ML estimates for possibly hypothetical materials

| Formula | Theory | Remark | Formation energy relative to the pure elements [eV atom⁻¹] |
|---|---|---|---|
| glassy 32.8Al₂O₃–47.3HfO₂–19.8Ta₂O₅ (mol%) | ML-r2SCAN+rVV10 | a learned potential made the glass | -3.3 |
| glassy Ni₄₄Te₂₂Si₂₁Al₁₃ | ML-DFT (r2SCAN) | a learned potential made the glass | -0.3 |